Machine-learned estimates follow: all values approximate what the named method would give, and none is a calculation or measurement. Some random noise has been added.

Method: surrogate r2SCAN; property: interfacial work of separation (both surfaces relaxed, impurity retained by the one that binds it more strongly); structure: the TiN(001)/NiSi2(110) (fluorite structure) interface after the addition of P at an areal density of 2.4 nm^-2 (remark: not checked against measurements); value: about 0.38 J/m².
The surrogate HSE06 stepwise interstitial binding energy for a vacancy with four Se on neighbouring lattice sites in silicon after capturing the N interstitial (remark: all defects neutral) is about -0.1 eV.
The surrogate HSE06 value of the binding energy (energy released when two neutral defects form a neutral pair) for substitutional Hf on the Si site directly beside the Cr-on-Si substitution in SiGe is -0.2 eV.
Density functional theory with surrogate HSE06 puts the neutral-state binding energy for Bi occupying one O site paired with Bi occupying one O site at nearest-neighbour distance in Cu2O (Pn-3m) at -0.3 eV.
Q: What is the surrogate r2SCAN interfacial work of separation (both surfaces relaxed, impurity retained by the one that binds it more strongly) for In(101) on rock salt-type NaF(001) with C at a coverage of 1 ML where the two meet (remark: not checked against measurements)? A: 0.07 J/m2.
Within surrogate HSE06, the pair dissociation energy (energy needed to split the neutral pair into isolated neutral defects) for a complex of the Bi_O substitutional defect and an interstitial O atom at nearest-neighbour separation in HfSiO4 (I41/amd) comes to 3.2 eV.
